Learned estimates of DFT results for real and hypothetical materials (not simulated directly):

We ran ML-r2SCAN+rVV10 on RbNa4YSn2Hg3Se11 in C2/m, no. 12 and found that its hole eff. mass is 1.14 m0. We ran ML-DFT (r2SCAN) on Cs2RbIrO4 in I-4m2 and found that its hole eff. mass is 17.5 m0.